Source of all values: a machine-learned model estimating the named method's output, not calculations or measurements. Some random noise has been added.

According to ML-predicted r2SCAN, the interface segregation energy (referenced to the dopant inside the semiconductor, negative if the best interface site attracts it) for substitutional Te on the Si site at the interface that Si(111) forms with Zr2Cu (remark: an idealized interface) equals about -1.7 eV.
[ML-predicted r2SCAN] The dopant segregation energy for Zr2Si on SiGe(110) with S at an interstitial site at the interface (remark: an idealized interface) is -3.2 eV.
ML-predicted r2SCAN puts the dopant segregation energy (best interface site relative to the semiconductor interior, negative if the interface is preferred) for C substituting for Si located at the SiGe(001)/Cr3Si boundary (remark: an idealized interface) at about -1.81 eV.
For a system consisting of an interstitial O atom at the junction of TaRh3 and Si(110) (remark: an idealized interface), the ML-predicted r2SCAN segregation energy is about -0.3 eV.
For a system consisting of an extra Cr atom between lattice sites at the interface that Si(001) forms with amorphous Hf0.6Mg0.4O1.6 (remark: an idealized interface; a learned potential made the glass), the ML-predicted r2SCAN segregation energy per dopant atom is -0.18 eV.
Here the segregation energy (dopant energy at the best interface site minus that inside the semiconductor) for Be on the Ge sublattice at the buried interface of Mg (hcp)-covered Ge(001) (remark: an idealized interface) is given by ML-predicted r2SCAN as about -0.4 eV.
The value we adopt for the ML-predicted r2SCAN segregation energy per dopant atom of the YGe (CrB type)/Si(110) heterointerface hosting the W interstitial (remark: an idealized interface) is about -3.2 eV.
The ML-predicted r2SCAN prediction for the segregation energy (minimum dopant energy over interface sites minus its energy within the semiconductor) of the Ca/Si(110) heterointerface hosting one Mo atom in an interstitial position (remark: an idealized interface) is -2.2 eV.
Checked the ML-predicted r2SCAN segregation energy (minimum dopant energy over interface sites minus its energy within the semiconductor) for substitutional Be sitting between the Be film and the Si(110) surface (remark: an idealized interface) and got about -1.37 eV.
Checked the ML-predicted r2SCAN dopant segregation energy (best interface site relative to the semiconductor interior, negative if the interface is preferred) for Sb on a host lattice site placed at the LaCu2 (relaxed from COD 1524225)-on-Si(001) interface (remark: an idealized interface) and got about -1.4 eV.
For the Hf2Cu (relaxed from COD 1524980)/Si(110) heterointerface hosting a single Al atom replacing Si (remark: an idealized interface), we find the ML-predicted r2SCAN segregation energy (energy change on moving the dopant from inside the semiconductor to its most stable interface site) to be about -1.20 eV.
Evaluating the dopant segregation energy for substitutional Be at the buried interface of Pt-covered Ge(001) (remark: an idealized interface) with ML-predicted r2SCAN gives -1.3 eV.
The value we adopt for the ML-predicted r2SCAN segregation energy (negative when the best interface site is more stable than a site inside the semiconductor) of an extra N atom between lattice sites where Hf3Rh5 meets Ge(001) (remark: an idealized interface) is -2.4 eV.
ML-predicted r2SCAN segregation energy (minimum dopant energy over interface sites minus its energy within the semiconductor) for Al on a host lattice site at the Os/Si(111) interface (remark: an idealized interface): -1.6 eV.
Next is the Mo3Ge/Si(111) heterointerface hosting a single Fe interstitial (remark: an idealized interface), where ML-predicted r2SCAN puts the interface segregation energy at -2.3 eV.
Result for a single C atom replacing Ge at the Ge(001) face beneath a layer of Ca (remark: an idealized interface), ML-predicted r2SCAN level, segregation energy (best interface site versus semiconductor bulk, negative values favour pile-up): -1.0 eV.
According to ML-predicted r2SCAN, the segregation energy per dopant atom for one Zn atom in an interstitial position at the interface that Si3Ge(001) forms with amorphous Sc2O3 (remark: an idealized interface; a learned potential made the glass) equals -1.38 eV.
